Surrogate-model predictions

monoclinic HfO2 [P21/c], vacancy of Hf next to interstitial Co by ML-predicted hybrid DFT (HSE06) (remark: shallow levels aren't counted) => trap level E$_t$ − E$_v$ (-4/-3) 5.2 eV